compound; symmetry; method; shear modulus [GPa]
AgGeTeSe; No. 99; ML-r²SCAN+rVV10; 20
BaSr3Ca2N4; C2/c; ML-r2SCAN meta-GGA; 23
Ca2Nb3Bi3O12; No. 189; ML-r2SCAN meta-GGA; 41
SbGa15Ru16; No. 14; ML-r²SCAN+D4; 100
Mn2Fe3Ni3; No. 71; ML-r2SCAN meta-GGA; 67
Cu2GeSe4; No. 121; ML-r²SCAN+rVV10; 12
Ni16IrGa7Al8; Cmm2; ML-r2SCAN meta-GGA; 70
Zr2Nb3N6; No. 193; ML-r2SCAN meta-GGA; 160
Zn9Co6Cu8Ni12Sn3; Pmmn; ML-r2SCAN meta-GGA; 62
Ta4CoGe; P4/mcc; ML-r2SCAN meta-GGA; 126
ordered Cr2Ga0.5Al0.5; No. 65; ML-DFT (PBEsol); 116
CsCuTe3Se; No. 19; ML-r²SCAN+rVV10; 10
NbCrAuS4; No. 227; ML-r2SCAN meta-GGA; 26
Ti6PtW4; C2/m; ML-r2SCAN meta-GGA; 63
Sr2CrO5; No. 12; ML-r2SCAN meta-GGA; 20
Mn5Zn; C2/m; ML-r2SCAN meta-GGA; 53
CoMnC2O6; No. 14; ML-r²SCAN+U; 49
Ca6InP4Rh4Pb4Au3; No. 156; ML-r2SCAN meta-GGA; 31
Zr4GaSn3Po4; P-42m; ML-r2SCAN meta-GGA; 46
ScZn3CuIr2Au; No. 63; ML-r2SCAN meta-GGA; 55
ScHf2Si2; P4/mbm; ML-r2SCAN meta-GGA; 95
MgFeScSe4; No. 74; ML-r²SCAN+U; 22
TaMg2; No. 227; ML-r2SCAN meta-GGA; 52
YCrO3; No. 161; ML-r²SCAN+U; 91